At the ML-r2SCAN+rVV10 level, HKN₄OTi (space group No. 14) shows a sound velocity vT (shear mode) of 2.36 km s⁻¹.

At the ML-r2SCAN+rVV10 level, Ag₆S₃Se₂Te (space group No. 12) shows a sound velocity vT (shear mode) of 1.29 km s⁻¹.

At the ML-r²SCAN level, BIn₅PdSr (space group No. 44) shows a sound velocity vT (shear mode) of 2.11 km s⁻¹.

At the ML-r²SCAN level, the Sr-Zn-Y compound SrZnY₂ (space group No. 63) shows a sound velocity vT (shear mode) of 2.07 km s⁻¹.